Provenance: each value below was estimated by a machine-learned model emulating the named method, and none was calculated or measured. Some random noise has been added.

The surrogate r2SCAN+rVV10 data give the work of separation for a layer of Cr(110) on a substrate of Y$_{2}$SiO$_{5}$(001) (X2 oxyorthosilicate type) with 2.8e14 atoms/cm² of aluminum sandwiched between them (remark: this method failed a lab check: a work of adhesion's change between two substrates) as about 2.0 J m-2.
For the Hf_Si–Zr_Si pair in elemental silicon, the Eb for neutral pair from neutral constituents (positive means attraction) expected from surrogate HSE06 is 2.33 eV.
Surrogate r2SCAN segregation energy (minimum dopant energy over interface sites minus its energy within the semiconductor) for one carbon atom in place of a host Si atom sitting between the CrGe film and the Si(111) surface (remark: an idealized interface): -0.60 eV.
For the Ir(111)/O-ended PtCoO$_{2}$(0001) (delafossite type) stack with an amount of boron equivalent to 0.14 ML between the layers (remark: not checked against measurements), the relaxed work of separation (impurity left on the energetically preferred surface) expected from surrogate r2SCAN is about 2.0 J m-2.
For the complex formed by a N interstitial and a Nb interstitial (N_i–Nb_i) in diamond-cubic Ge, the association energy (neutral defects, positive = bound) at the surrogate HSE06 level of theory is 2.7 eV.
Using surrogate HSE06, we find that the complex binding energy (neutral defects, isolated defects minus complex) for the Pt-Cl pair (Pt_i–Cl_O) in θ-Al2O3 is -0.4 eV.
Question: For an extra gold atom on the monolayer with a single niobium atom replacing W as its nearest neighbour in single-layer WS$_{2}$, what is the neutral-state binding energy in surrogate HSE06? Answer: 0.89 eV.
In the surrogate HSE06 description of a single fluorine atom replacing S adjacent to an added hafnium atom on top of the layer in single-layer MoS$_{2}$, the neutral complex binding energy is 2.8 eV.
System: the N_i-Pd_i complex in germanium (Ge); functional: surrogate HSE06; association energy (neutral pair from neutral constituents, positive means attraction): about 1.3 eV.
In the surrogate HSE06 description of an O monovacancy paired with a vanadium-on-Zn substitution in B4 ZnO, the binding energy of the complex (neutral pair from neutral constituents, energy cost of separating the pair) is 0.33 eV.
The surrogate r2SCAN data give the segregation energy (best interface site versus semiconductor bulk, negative values favour pile-up) for an extra molybdenum atom between lattice sites located at the SiGe(110)/Nb (bcc) boundary (remark: an idealized interface) as -2.66 eV.
With exchange and correlation described by surrogate HSE06, the binding energy (energy cost of separating the pair) for neutral pair from neutral constituents for Hf at a substitutional site next to Mn at a substitutional site (HfGe–MnGe) in diamond-cubic germanium is 1.15 eV.
Surrogate HSE06 E_b (neutral pair from neutral constituents, positive if bound) for an interstitial N atom adjacent to an interstitial W atom (N_i–W_i) in gallium arsenide: 2.49 eV.
In this work, the binding energy for neutral pair from neutral constituents (energy released on pairing) for the (Y_Ge + Cu_i) complex in diamond-cubic germanium at the surrogate HSE06 level is 3.0 eV.
For the interface between Ni(111) and Ga$_{2}$O$_{3}$(0001) (corundum structure) containing 6.2e14 hydrogen atoms per square centimetre (remark: this method failed a lab check: a work of adhesion's change between two substrates), the surrogate r2SCAN+rVV10 interfacial work of separation (both surfaces relaxed, impurity retained by the one that binds it more strongly) is 1.29 J m-2.
